Estimates from a network trained on simulations for materials that may not exist (not first-principles results).

ML-r2SCAN run on orthorhombic Ca2LaPd (space group Cmcm, No. 63) finished: rigidity modulus = 13.9 GPa
ML-r2SCAN run on Fe2Al5Ge3 (space group P3m1) finished: rigidity modulus = 56 GPa
ML-r2SCAN run on trigonal SrGa2C2 (space group P-3m1, No. 164) finished: rigidity modulus = 96 GPa
ML-r2SCAN run on tetragonal Zr2Re7N14 (space group P42/n, No. 86) finished: rigidity modulus = 117 GPa
ML-r2SCAN+U run on monoclinic SrAgCdF6 (space group P21/c, No. 14) finished: rigidity modulus = 20.0 GPa
ML-r2SCAN+U run on CuFeV4O12 (space group C2) finished: rigidity modulus = 28.1 GPa
ML-r2SCAN run on tetragonal SrMg2O3 (space group I41/amd, No. 141) finished: rigidity modulus = 74 GPa
ML-r2SCAN run on tetragonal Ba2SrLaIn5Sn2 (space group P4/nmm, No. 129) finished: rigidity modulus = 19.8 GPa
ML-r2SCAN+U run on monoclinic LiMg7CV15O32 (space group Cm, No. 8) finished: rigidity modulus = 71 GPa
ML-r2SCAN run on tetragonal Li3La2Hf3Sc6Pt18 (space group I4/m, No. 87) finished: rigidity modulus = 48.9 GPa
ML-r2SCAN run on tetragonal La4Al3GaBi4 (space group P4/nmm, No. 129) finished: rigidity modulus = 27.1 GPa
ML-r2SCAN+rVV10 run on tetragonal BeAlGaTe4 (space group I-4, No. 82) finished: rigidity modulus = 26.0 GPa